Machine-learning estimates, not calculations

| compound | method | remark | ideal work of separation [J m⁻²] |
|---|---|---|---|
| cubic YNiBi(100) with an orthorhombic vanadium monoboride (010) overlayer | ML-estimated r²SCAN+rVV10 | this method failed a lab check: work of separation | 2.86 |